Estimates, from a fitted model

compound | ML-estimated enthalpy of formation [eV/atom]
AsBrO2F6: -1.42
SrH2O2: -2.01
LaO3Na3: -2.36
LaAlP2: -1.25
Ge2Cd: 0.08
As2ILaO7S: -1.87
CaPt3: -0.68
Sc15Si4: -0.55